Machine-learning estimates, not calculations

Formula	Theory	Interface separation energy [J m-2]
I4/m Zr5Te4(100) on Fm-3m Al(110)	ML-predicted r2SCAN+rVV10	0.7